Cr2As3O12 (space group P2_1/c, monoclinic) / ML-r2SCAN+U / log-log slope of magnetic moment versus volume 0.47
RuVO4 (space group Cmmm, orthorhombic) / ML-r2SCAN+U / log-log slope of magnetic moment versus volume 1.27
PtNiCe (space group Pnma, orthorhombic) / ML-r²SCAN / log-log slope of magnetic moment versus volume 2.92
Mo2Sc3Pt3 (space group Pmmm) / ML-r²SCAN / log-log slope of magnetic moment versus volume 5.16
Au4BIr (space group C2/m, monoclinic) / ML-r²SCAN / log-log slope of magnetic moment versus volume 2.96
Mg3MnIn4Co2Ru8 (space group P1) / ML-r²SCAN / log-log slope of magnetic moment versus volume 1.12
Co4Ti4Si7 (space group I4/mmm, tetragonal) / ML-r²SCAN / log-log slope of magnetic moment versus volume 7.67